Rough figures, taken from calculations and perturbed at random.

Approximate r²SCAN+rVV10 with HSE06 band edges puts the valence band offset (InBr relative to GaSb) for Cmcm InBr(010) on F-43m GaSb(110) at about -0.52 eV.
We report the approximate r²SCAN+rVV10 with HSE06 band edges valence band offset (RuP2 relative to AlP) for orthorhombic RuP2(010) on top of cubic AlP(111)A as -0.3 eV.
The approximate r²SCAN+rVV10 with HSE06 band edges result for the valence band offset (Cs2PtC2 relative to GaN) of trigonal Cs2PtC2(10-10) on top of hexagonal GaN(11-20) is 3.22 eV.
Modelling orthorhombic Zn2SnO4(010) [spinel (110)] on top of monoclinic TiS3(001) with approximate r²SCAN+rVV10 with HSE06 band edges, one finds that the valence band offset (Zn2SnO4 relative to TiS3) is -1.04 eV.
For Cc Ga2Se3(010) on R3m BaTiO3(11-20), the approximate r²SCAN+rVV10 with HSE06 band edges valence band offset (Ga2Se3 relative to BaTiO3) is 2.80 eV.
Q: What is the approximate r²SCAN+rVV10 with HSE06 band edges valence band offset (Sc2Si2O7 relative to SnS) for C2/m Sc2Si2O7(010) on Pnma SnS(100)? A: about -2.5 eV.
With the approximate r²SCAN+rVV10 with HSE06 band edges functional, the valence band offset (HfO2 relative to Bi12SiO20) for HfO2(001) [Pbca] on top of cubic Bi12SiO20(100) works out to -1.5 eV.
The short answer is that the approximate r²SCAN+rVV10 with HSE06 band edges valence band offset (BeAl2O4 relative to SrCaSi) for Pnma BeAl2O4(010) on Pnma SrCaSi(100) is about -5.03 eV.
Estimated valence band offset (SiO2 relative to NaErS2) for SiO2(001) [P4_12_12] on top of rhombohedral NaErS2(10-14) (remark: 4f levels left out) (approximate r²SCAN+rVV10 with HSE06 band edges): -3.7 eV.
If approximate r²SCAN+rVV10 with HSE06 band edges is used for tetragonal AgGaSe2(110) on top of orthorhombic SrSnO3(001), the resulting valence band offset (AgGaSe2 relative to SrSnO3) is about 2.0 eV.
The approximate r²SCAN+rVV10 with HSE06 band edges number for the valence band offset (Sr2Si relative to LaAlO3) of Pnma Sr2Si(100) on R-3c LaAlO3(0001) is about 4.76 eV.
Note on cubic InP(110) on top of orthorhombic ScAlO3(100): valence band offset (InP relative to ScAlO3) with approximate r²SCAN+rVV10 with HSE06 band edges is 3.56 eV.
